- HfMgZrSiNi12 (P3m1): ML-r2SCAN meta-GGA reflectance at 450 nm 56.5 %
- AgPtTe4 (C2/m): ML-r2SCAN+rVV10 reflectance at 450 nm 66.6 %
- Y4GeSe2N (P2/m): ML-r2SCAN meta-GGA reflectance at 450 nm 29.1 %
- HfTaMn2 (P4/mmm): ML-r2SCAN meta-GGA reflectance at 450 nm 56.1 %
- IrNiTe6 (C2/m): ML-r2SCAN meta-GGA reflectance at 450 nm 57.5 %
- La2Pt5Ag5 (Pmmm): ML-r2SCAN meta-GGA reflectance at 450 nm 53.5 %
- LaZn (Cmcm): ML-r2SCAN meta-GGA reflectance at 450 nm 62.2 %
- LuCuSb2 (P4/nmm): ML-r2SCAN meta-GGA reflectance at 450 nm 49.3 %
- Ca2Sr3Al5Sn (Immm): ML-r2SCAN meta-GGA reflectance at 450 nm 54.2 %
- Ca2Ni2OGe2 (Pmma): ML-r2SCAN meta-GGA reflectance at 450 nm 39.7 %
- La28In7SnBi14S9 (Cmme): ML-r2SCAN+rVV10 reflectance at 450 nm 39.0 %
- PTe3 (C2/m): ML-r2SCAN+rVV10 reflectance at 450 nm 86.7 %
- MnInGeSbAu4 (F-43m): ML-r2SCAN meta-GGA reflectance at 450 nm 63.1 %
- ZrPd5Ge (P4/mmm): ML-r2SCAN meta-GGA reflectance at 450 nm 59.2 %
- Ca2YZnGa2 (P-31m): ML-r2SCAN meta-GGA reflectance at 450 nm 51.2 %
- RuRh2Ag (P4mm): ML-r2SCAN meta-GGA reflectance at 450 nm 72.8 %
- Eu2Te2W4Se5S (I4/mmm): ML-r2SCAN meta-GGA reflectance at 450 nm 37.8 %
- Ti2Al3W2 (C2/m): ML-r2SCAN meta-GGA reflectance at 450 nm 50.8 %
- Y3SiC (Cmcm): ML-r2SCAN meta-GGA reflectance at 450 nm 39.3 %
- trinickel aluminide (R-3m): ML-r2SCAN meta-GGA reflectance at 450 nm 57.1 %
- La3Y4In8Au6 (C2/m): ML-r2SCAN meta-GGA reflectance at 450 nm 51.6 %
- CaCo3B2 (P6_422): ML-r2SCAN meta-GGA reflectance at 450 nm 45.9 %
- Hf2Zn3Al3 (Amm2): ML-r2SCAN meta-GGA reflectance at 450 nm 52.2 %
- Nb2In9Ga2NiC6 (C2/m): ML-r2SCAN meta-GGA reflectance at 450 nm 55.8 %
- Co2Ni5Pt (I4/mmm): ML-r2SCAN meta-GGA reflectance at 450 nm 66.3 %
- HfSc2CuOs2Rh (P4/mmm): ML-r2SCAN meta-GGA reflectance at 450 nm 43.1 %
- Ca3Ga2Be (Fd-3m): ML-r2SCAN meta-GGA reflectance at 450 nm 49.8 %
- Na4TaV3Te8 (P2/c): ML-r2SCAN meta-GGA reflectance at 450 nm 31.4 %
- Al5Sb (Cmmm): ML-r2SCAN meta-GGA reflectance at 450 nm 86.1 %
- La4Y3ScNa8 (R-3m): ML-r2SCAN+rVV10 reflectance at 450 nm 58.2 %
- W2Ga2In7 (C2/m): ML-r2SCAN meta-GGA reflectance at 450 nm 56.2 %
- Sr3Mg3Ag8 (Immm): ML-r2SCAN meta-GGA reflectance at 450 nm 74.0 %